Estimates, from a fitted model

Table. ML-estimated index of refraction.
SrH<sub>4</sub>O<sub>2</sub>Br<sub>2</sub>: 1.71
Ca<sub>0.2914</sub>Pb<sub>0.0186</sub>Sr<sub>0.38</sub>Ba<sub>0.31</sub>F<sub>2</sub>: 1.47
Li<sub>6</sub>P<sub>2</sub>ClO<sub>8</sub>F (#225): 1.53
K<sub>2</sub>Mn<sub>2</sub>Te<sub>3</sub>O<sub>12</sub>: 1.85
P0.16V0.84BO4: 1.91
Na<sub>2</sub>CuRb<sub>4</sub>O<sub>4</sub>: 1.82
Rb<sub>16</sub>Ce<sub>2</sub>SiO<sub>14</sub>: 1.72
MgH<sub>6</sub>Cl<sub>2</sub>N<sub>2</sub>: 1.59
ErAg3Se3: 3.00
Rb0.95Tl0.05F: 1.41
NiGa0.95In0.05Se2: 2.99
Ca<sub>2</sub>Mn<sub>3</sub>Sb<sub>2</sub>S<sub>2</sub> (#139): 3.19
CuPb<sub>5</sub>Se<sub>4</sub>O<sub>12</sub>F<sub>4</sub>: 2.02
O2H8SiF6: 1.31
AgBe4TaO7: 1.94
Ti2Zn2Si6B2O21: 1.74
Na2MnCr3Co2O14: 2.15
Nd2Si4CN6: 2.36
C10H5Tl2B0.03N2.97O4: 1.85
Sr<sub>0.05</sub>Ca<sub>0.95</sub>NiP<sub>2</sub>O<sub>7</sub>: 1.68
Zn0.96Cu0.03Pb0.0095Ba0.0005CO3: 1.80
KIn(SiO<sub>3</sub>)<sub>2</sub>: 1.67
KBa<sub>2</sub>Br<sub>5</sub>: 1.76
Ca12Sb6H10N2O5: 2.68